Machine-learning estimates, not calculations

- RuAl2(001) (Fddd) on top of Si2N2O(110) (Cmc21): ML-predicted r2SCAN+rVV10 work of separation 2.05 J/m²
- LiTl(111) (Pm-3m) on top of ThRh3(100) (Pm-3m): ML-predicted r2SCAN+rVV10 work of separation 3.1 J/m²
- Zn(0001) (P63/mmc) on top of Cu2O(111) (Pn-3m): ML-predicted r2SCAN+rVV10 (remark: this method failed a lab check: work of separation) work of separation 1.33 J/m²
- TiRe(100) (Pm-3m) on top of Bi2Te3(0001) (R-3m): ML-predicted r2SCAN+rVV10 (remark: this method failed a lab check: work of separation) work of separation 2.51 J/m²
- I4/mmm Ba2ZrO4(110) on I-42d CuBS2(101): ML-predicted r2SCAN+rVV10 work of separation 1.06 J/m²
- P42/mnm RuO2(110) on Pm-3m SrTiO3(100): ML-predicted r2SCAN+rVV10 (remark: this method failed a lab check: work of separation) work of separation 1.58 J/m²
- VB(010) (Cmcm) on top of Ni3P(100) (I-4): ML-predicted r2SCAN+rVV10 work of separation 4.96 J/m²
- CoAl(100) (Pm-3m) on top of ScTe(10-11) (P63/mmc): ML-predicted r2SCAN+rVV10 work of separation 4.1 J/m²